crystal  symmetry  theory  remark  result
In2 Se6 Zn3  R3  ML-r2SCAN and r2SCAN+rVV10  -  ε_∞ 6.69
B4 Cs2 O7  P-1  ML-r2SCAN  without LO-TO splitting  maximum zone-center phonon frequency (no LO-TO splitting) 1549 cm⁻¹